# Properties predicted by machine learning for materials that may not exist

With ML-DFT (r2SCAN), we obtain for a monoclinic PoGeO₄(10-1) slab in P2₁/c (from the bulk band edges) an ionization energy of 7.30 eV.